Estimates from a network trained on simulations for possibly hypothetical materials (not calculations)

Task: estimate the ML-DFT (r2SCAN) result for VZrIrSr (F-43m).
Answer: D(EF) with spin-orbit interaction 0.611 per eV per atom

Task: estimate the ML-DFT (r2SCAN) result for Y2Pt5Zn5 (Pmmm).
Answer: modulus of elasticity in tension 158 GPa